Machine-learning estimates, not calculations

ML-estimated r2SCAN+rVV10 predicts that cubic Fe(100)/orthorhombic Pd2B(010) has a work of separation per unit area of 3.77 J m⁻².
ML-estimated r2SCAN+rVV10 gives cubic Ni(111)/tetragonal Nb3B2(110) a work of separation per unit area of 4.73 J m⁻².
ML-estimated r2SCAN+rVV10 gives R32 Ni3S2(10-11) on I-42m Cu2CdGeTe4(001) (remark: this method failed a lab check: work of separation) a work of separation per unit area of 0.64 J m⁻².
ML-estimated r2SCAN+rVV10 predicts that cubic LaSn3(111)/hexagonal Zr2InN(0001) has a work of separation per unit area of 3.34 J m⁻².
ML-estimated r2SCAN+rVV10 predicts that tetragonal Ir3Si(110)/hexagonal Zn(10-10) has a work of separation per unit area of 4.06 J m⁻².
ML-estimated r2SCAN+rVV10 predicts that tetragonal InGaP2(100) [zincblende (110)]/rhombohedral AlF3(11-20) has a work of separation per unit area of 0.45 J m⁻².
ML-estimated r2SCAN+rVV10 predicts that cubic Nb3Sn(110)/hexagonal NiSb(10-10) has a work of separation per unit area of 3.56 J m⁻².
ML-estimated r2SCAN+rVV10 predicts that P4/mcc NbTe4(100) on P3121 BeF2(10-11) (remark: this method failed a lab check: work of separation) has a work of separation per unit area of 0.27 J m⁻².
ML-estimated r2SCAN+rVV10 gives orthorhombic Cu3Al(100)/trigonal Mg3Sb2(0001) (remark: this method failed a lab check: work of separation) a work of separation per unit area of 1.33 J m⁻².
ML-estimated r2SCAN+rVV10 gives Pbca ZnAs(001) on R-3m KLaO2(10-14) a work of separation per unit area of 0.62 J m⁻².
ML-estimated r2SCAN+rVV10 predicts that tetragonal Sn(100)/rhombohedral Cs2O(10-14) (remark: this method failed a lab check: work of separation) has a work of separation per unit area of 0.46 J m⁻².
ML-estimated r2SCAN+rVV10 predicts that cubic Rh(111)/cubic GeTe(100) (remark: this method failed a lab check: work of separation) has a work of separation per unit area of 2.44 J m⁻².
ML-estimated r2SCAN+rVV10 predicts that cubic CaF2(110)/orthorhombic TlF(100) has a work of separation per unit area of 0.3 J m⁻².
ML-estimated r2SCAN+rVV10 predicts that cubic Y2C3(100)/monoclinic Al2O3(100) (remark: this method failed a lab check: work of separation) has a work of separation per unit area of 1.03 J m⁻².
ML-estimated r2SCAN+rVV10 predicts that cubic Ta(110)/orthorhombic InS(100) (remark: this method failed a lab check: work of separation) has a work of separation per unit area of 2.9 J m⁻².
ML-estimated r2SCAN+rVV10 predicts that monoclinic Bi2In4S9(001)/cubic La2Zr2O7(110) has a work of separation per unit area of 0.74 J m⁻².
ML-estimated r2SCAN+rVV10 predicts that cubic NdZn(100)/cubic NbO(100) has a work of separation per unit area of 2.92 J m⁻².
ML-estimated r2SCAN+rVV10 gives Pm-3m TiRu(111) on Fd-3m LuIr2(110) a work of separation per unit area of 4.97 J m⁻².
ML-estimated r2SCAN+rVV10 predicts that rhombohedral Zr3O(10-11)/cubic InP(110) (remark: this method failed a lab check: work of separation) has a work of separation per unit area of 2.47 J m⁻².
ML-estimated r2SCAN+rVV10 gives cubic TbZn(111)/rhombohedral PtCoO2(01-12) a work of separation per unit area of 3.58 J m⁻².
ML-estimated r2SCAN+rVV10 gives monoclinic TaTe2(20-1)/trigonal CaSb2O6(10-11) (remark: this method failed a lab check: work of separation) a work of separation per unit area of 0.32 J m⁻².
ML-estimated r2SCAN+rVV10 gives rhombohedral PtCoO2(0001)/rhombohedral KPrS2(0001) (remark: this method failed a lab check: work of separation) a work of separation per unit area of 1.22 J m⁻².
ML-estimated r2SCAN+rVV10 gives cubic PrMg(110)/tetragonal Zr3Te(110) a work of separation per unit area of 2.29 J m⁻².
ML-estimated r2SCAN+rVV10 predicts that orthorhombic NiB(010)/hexagonal Na3P(10-10) (remark: this method failed a lab check: work of separation) has a work of separation per unit area of 0.89 J m⁻².
ML-estimated r2SCAN+rVV10 predicts that rhombohedral KPrS2(0001)/hexagonal CdSe(0001)A has a work of separation per unit area of 0.36 J m⁻².
ML-estimated r2SCAN+rVV10 gives tetragonal NbAs(101)/orthorhombic RuAs2(010) (remark: this method failed a lab check: work of separation) a work of separation per unit area of 1.95 J m⁻².
ML-estimated r2SCAN+rVV10 gives a film of CuZn(110) on scheelite-structured CaMoO4(001) (remark: this method failed a lab check: a work of adhesion's change between two substrates) an interface separation energy of 0.49 J m⁻².
ML-estimated r2SCAN+rVV10 gives orthorhombic CrB4(100)/cubic InAs(110) (remark: this method failed a lab check: work of separation) a work of separation per unit area of 2.2 J m⁻².
ML-estimated r2SCAN+rVV10 predicts that Fm-3m Ir2P(110) on Fd-3m ZnAl2O4(110) (remark: this method failed a lab check: work of separation) has a work of separation per unit area of 1.36 J m⁻².
ML-estimated r2SCAN+rVV10 predicts that orthorhombic Cr3C2(001)/hexagonal Zr5Ge3(10-10) has a work of separation per unit area of 4.2 J m⁻².
ML-estimated r2SCAN+rVV10 predicts that Fm-3m Pd(111) on Fm-3m Li2Se(111) (remark: this method failed a lab check: work of separation) has a work of separation per unit area of 1.13 J m⁻².
ML-estimated r2SCAN+rVV10 gives tetragonal ZnAl2Se4(100)/orthorhombic CaTiO3(010) a work of separation per unit area of 0.39 J m⁻².